At the ML-r2SCAN level, Li$_{3}$CrC$_{4}$ (Cmmm) shows a predicted E$_{g}$ of 0.0 eV.

According to ML-r²SCAN+rVV10, HfNTe (Pmmn) has a predicted E$_{g}$ of 0.0 eV.